Machine-learning estimates, not calculations

Sr₃SnO(100) on ThNi₂(101̄1)
functional: ML-predicted r2SCAN+rVV10
work of separation: 1.7 J m⁻²

P4/nmm InBi(001) on Fm-3m LiBr(100)
functional: ML-predicted r2SCAN+rVV10
remark: this method failed a lab check: work of separation
work of separation: 0.2 J m⁻²

sodium pentasulfide (110) on SiGe(110)
functional: ML-predicted r2SCAN+rVV10
work of separation: 1.1 J m⁻²

triiron aluminide (110) on AuSn(101̄1)
functional: ML-predicted r2SCAN+rVV10
work of separation: 2.6 J m⁻²

sodium fluoride (100) on RbTbSe₂(0001)
functional: ML-predicted r2SCAN+rVV10
work of separation: 0.2 J m⁻²

tantalum tetratelluride (100) on ScPt(110)
functional: ML-predicted r2SCAN+rVV10
work of separation: 1.2 J m⁻²

vanadium monoboride (010) on copper dialuminide (211)
functional: ML-predicted r2SCAN+rVV10
work of separation: 4.1 J m⁻²

Fd-3m YIr2(111) on Fm-3m Pt(100)
functional: ML-predicted r2SCAN+rVV10
work of separation: 4.9 J m⁻²